Within ML-r²SCAN, Y3GaTe6 (Cmc2_1, orthorhombic) is found to have a strongest infrared line of 146 cm-1.